formula  space group  system  method  surface energy σ [J/m²]
Ta2SbO7  Pna21  (210) surface  ML-r2SCAN+rVV10  1.12
LiSr4BiTe3  P63/mmc  (20-21) surface  ML-r2SCAN  0.56
Sr2MnRhO6  I4/m  (110) surface  ML-r2SCAN  1.22
Fe2Pt (100) surface  Fd-3m, cubic  -  ML-r2SCAN  2.25
Y2Ag2Pd (011) surface  Immm, orthorhombic  -  ML-r2SCAN+rVV10  1.29
U3As2Cl (010) surface  Immm, orthorhombic  -  ML-r2SCAN  0.74
Ba2CuGa2 (01-18) surface  R-3m, rhombohedral  -  ML-r2SCAN  0.52
GeSi2Te4S2  I-42d  (312) surface  ML-r2SCAN  0.32
CuTaSe3 (101) surface  Pnma, orthorhombic  -  ML-r2SCAN  0.18
YBaCu2 (112) surface  P4/nmm, tetragonal  -  ML-r2SCAN  0.66
Ba2TiGe5O12 (31-4) surface  Cc, monoclinic  -  ML-r2SCAN  0.73
SrAu4In2  I4/mmm  (103) surface  ML-r2SCAN  0.67
Yb2Fe12P7 (12-31) surface  P-6, hexagonal  -  ML-r2SCAN+rVV10  1.88
Np(Te2S6)2  I41/a  (100) surface  ML-r2SCAN  0.15
Sr2Mg2TlInSn4Pt2 (1-10) surface  P1, triclinic  -  ML-r2SCAN  0.69
silicon(IV) sulfide (SiS2)  Im-3m, cubic  (110) facet  ML-r2SCAN  0.14